According to ML-r2SCAN+rVV10, the Ta2CuS4 homobilayer (remark: this method failed a lab check) has a work of separation W_sep of 0.400 J/m2.
According to ML-r2SCAN+rVV10, the Ni2PTe2 homobilayer (remark: this method failed a lab check) has a work of separation W_sep of 0.361 J/m2.